Output of a DFT surrogate for possibly hypothetical materials

We ran ML-r2SCAN+rVV10 on I41md NbP(101) on C2/c Y2SiO5(20-1) and found that its shortest film–substrate distance is 2.0 Å.

When Pm-3m TmMg(110) on Pnma YScO3(001) is calculated with ML-r2SCAN+rVV10, the shortest film–substrate distance is 2.1 Å.

When the ZnO(0001)B/MgAg(100) interface is calculated with ML-r2SCAN+rVV10, the shortest film–substrate distance is 2.0 Å.

We ran ML-r2SCAN+rVV10 on the TaSi₂(0001)/RuSe₂(100) interface and found that its shortest film–substrate distance is 2.4 Å.

When the NiSb₂(010)/rhombohedral Al₂O₃(0001) interface is calculated with ML-r2SCAN+rVV10, the shortest film–substrate distance is 2.7 Å.

When the RbAgO(110)/monoclinic BiVO₄(110) interface, coincidence cell 2 is calculated with ML-r2SCAN+rVV10, the shortest film–substrate distance is 2.3 Å.

We ran ML-r2SCAN+rVV10 on the NbIr(101)/LiZnN(100) interface, coincidence cell 2 and found that its shortest film–substrate distance is 2.0 Å.

When Pm-3m RbAu(110) on I-4 ZnGa2Se4(100) is calculated with ML-r2SCAN+rVV10, the shortest film–substrate distance is 2.7 Å.

When the TaO₂(100)/LiAlSi(110) interface is calculated with ML-r2SCAN+rVV10, the shortest film–substrate distance is 1.8 Å.

We ran ML-r2SCAN+rVV10 on the Au(100)/ScAlN₂(100) [wurtzite (11-20)] interface and found that its shortest film–substrate distance is 2.2 Å.

We ran ML-r2SCAN+rVV10 on P63/mmc MoTe2(0001) on Fd-3m C(111) and found that its shortest film–substrate distance is 2.3 Å.

We ran ML-r2SCAN+rVV10 on the Sr₄P₂O(101)/CdF₂(110) interface, coincidence cell 2 and found that its shortest film–substrate distance is 2.3 Å.

When Imm2 Cu2SnTe3(010) on Cmc21 Bi2GeO5(100) is calculated with ML-r2SCAN+rVV10, the shortest film–substrate distance is 2.0 Å.

When Pmn21 Ag3PSe4(010) on I4/mmm MoSi2(101) is calculated with ML-r2SCAN+rVV10, the shortest film–substrate distance is 2.3 Å.

We ran ML-r2SCAN+rVV10 on the Cu(100)/SnO₂(110) interface and found that its shortest film–substrate distance is 1.9 Å.

We ran ML-r2SCAN+rVV10 on Fm-3m BaO(100) on I-42d MgGeP2(001), fit 2 and found that its shortest film–substrate distance is 1.8 Å.

We ran ML-r2SCAN+rVV10 on the CuAl₂(101)/Si(100) interface, coincidence cell 2 and found that its shortest film–substrate distance is 2.3 Å.

We ran ML-r2SCAN+rVV10 on the MgPd(100)/InS(100) interface and found that its shortest film–substrate distance is 2.3 Å.

When the YPd₃(111)/Te₂SO₇(110) interface is calculated with ML-r2SCAN+rVV10, the shortest film–substrate distance is 2.2 Å.

When the Bi₂Se₃O₁₀(110)/Bi₂O₂Se(101) interface, coincidence cell 2 is calculated with ML-r2SCAN+rVV10, the shortest film–substrate distance is 2.3 Å.

When the NbSe₂(0001)/Cs₂Se₃(110) interface is calculated with ML-r2SCAN+rVV10, the shortest film–substrate distance is 3.3 Å.

We ran ML-r2SCAN+rVV10 on the KHgF₃(110)/SnO₂(110) interface and found that its shortest film–substrate distance is 2.0 Å.

When the In(001)/AlB2-type YSi₂(101̄0) interface is calculated with ML-r2SCAN+rVV10, the shortest film–substrate distance is 2.7 Å.

When P-62m Pd2Ge(10-10) on Pnma SrZnO2(001) is calculated with ML-r2SCAN+rVV10, the shortest film–substrate distance is 1.9 Å.